Within ML-r2SCAN, YMgPdZn in F-43m is found to have a bulk modulus of 80 GPa.

Zr5Fe2Pd in I4/mcm, no. 140 was studied in ML-r2SCAN, where its plasma frequency equals 2.22 eV.

Within ML-r2SCAN, the (001) surface of ScLa2Si2 in I4/mmm, no. 139 is found to have a work function φ of 2.47 eV.

Within ML-r2SCAN, non-crystalline Ti0.75Te0.14Al0.11O1.945 (remark: a learned potential made the glass) is found to have a static relative permittivity ε_r of 25.6.

Within ML-r2SCAN, Co in contact with GaN(0001) is found to have a specific interface energy γ_i of 2.78 J/m^2.

Within ML-r2SCAN, NbMn3 in R-3m, no. 166 is found to have a formation enthalpy of 0.02 eV per atom.

MgSc5O8 in Ama2, no. 40 was studied in ML-r2SCAN, where its bulk modulus equals 168 GPa.

non-crystalline As0.28Sb0.07Se0.65 was studied in ML-r2SCAN+D3 (remark: a learned potential made the glass), where its energy of formation equals -0.04 eV per atom.

Within ML-r2SCAN, amorphous N83B11Bi6 oxide (remark: a learned potential made the glass) is found to have a static relative permittivity ε_r of 8.0.

Within ML-r2SCAN+U, MnIn(CuO3)2 in P-1, no. 2 (remark: without LO-TO splitting) is found to have a highest Γ-point phonon frequency of 718 cm^-1.

Within ML-r2SCAN+rVV10, Pt(111) on B-ended AlB2(10−14) (aluminium diboride structure) (remark: this method failed a lab check) is found to have a work of separation (WoS) of 4.09 J/m^2.

Within ML-r2SCAN, amorphous Ta42La33Nb16Ti9 oxide (remark: a learned potential made the glass) is found to have a static relative permittivity ε_r of 21.2.

LaS in contact with Ga2AsP(001) was studied in ML-r2SCAN with HSE06 band edges (remark: this method failed a lab check), where its φ_Bn equals 1.18 eV.

Ti2ZnAl3 in Cmmm was studied in ML-r2SCAN, where its plasma frequency equals 4.13 eV.

Nb5Te4 in contact with Si(110) was studied in ML-r2SCAN with HSE06 band edges (remark: this method failed a lab check), where its φ_Bn equals 0.45 eV.

Ni3Si on GaSb(001) was studied in ML-r2SCAN, where its specific interface energy γ_i equals 1.13 J/m^2.

Within ML-r2SCAN with HSE06's shift, amorphous Ge11Se70Ta19 (remark: a learned potential made the glass; this method failed a lab check) is found to have an estimated Tauc-plot optical bandgap of 1.67 eV.

SrVO3 in contact with SiGe(110) was studied in ML-r2SCAN with HSE06 band edges (remark: this method failed a lab check), where its φ_Bn equals 0.68 eV.

Within ML-r2SCAN, KAsH2 in Cmcm, no. 63 is found to have a hole eff. mass of 0.68 m_0.

Within ML-r2SCAN, Sr at infinite dilution in bcc tungsten is found to have an enthalpy of dissolution of the solute from its elemental form of 6.27 eV.

Within ML-r2SCAN+rVV10, P6/mmm TaB2(10-11) on R-3m KLuS2(10-11) (remark: this method failed a lab check) is found to have a work of interfacial separation of 0.67 J/m^2.

Within ML-r2SCAN, RhSi on 6H-SiC(0001) is found to have a specific interface energy γ_i of 1.74 J/m^2.

Li2Ca3Br8 in C2/m, no. 12 was studied in ML-HSE06, where its estimated bandgap equals 6.00 eV.

Hf(0001)/SrGeO3(11-1) was studied in ML-r2SCAN+rVV10 with HSE06 band edges (remark: this method failed a lab check), where its φ_Bn equals 0.60 eV.

Mn at infinite dilution in fcc tin was studied in ML-r2SCAN, where its enthalpy of dissolution of the solute from its elemental form equals 0.50 eV.

Ba2Fe2GeO7 in P21 was studied in ML-r2SCAN+U, where its G equals 34.0 GPa.

Within ML-r2SCAN+rVV10 with HSE06 band edges, Fm-3m Cu(111) on Cmcm BaZnOS(010) (remark: this method failed a lab check) is found to have a φ_Bn of 0.85 eV.

Within ML-r2SCAN, the (111) surface of Au2ZrSn in Fm-3m, no. 225 is found to have a CO adsorption energy (r2SCAN) of -1.05 eV.

Cl3AlP4 in P-43m, no. 215 was studied in ML-HSE06, where its estimated bandgap equals 2.99 eV.

the Cu(110)/SnS monolayer contact was studied in ML-r2SCAN+rVV10, where its ideal work of separation (unrelaxed) equals 1.42 J/m^2.

TiSnO4 in P2/m, no. 10 was studied in ML-HSE06, where its estimated bandgap equals 3.45 eV.

non-crystalline Ti0.18As0.36Se0.46 was studied in ML-r2SCAN (remark: a learned potential made the glass), where its static relative permittivity ε_r equals 15.9.